Surrogate-model predictions

crystal & case & method & remark & result \\
\hline
monoclinic HfO2 & substitutional Si on the Hf site in the first coordination shell of an interstitial Na atom & surrogate HSE06 & shallow levels aren't counted & transition level for +1/0 relative to the VBM 4.51 eV \\
rhombohedral LaAlO3 & complex of F replacing an O atom and Ta on the Al site & ML-predicted HSE06 & shallow levels aren't counted & transition level above valence band (+2/+1) 4.54 eV \\
zinc-blende GaAs & Be_i-Li_i complex & surrogate HSE06 & shallow levels aren't counted & E(+3/+1) − E_VBM 0.58 eV \\
β-Ga2O3 & Mo on Ga's site next to interstitial Li & ML-estimated HSE06 & shallow levels aren't counted & +2/+1 level relative to the VBM 2.72 eV \\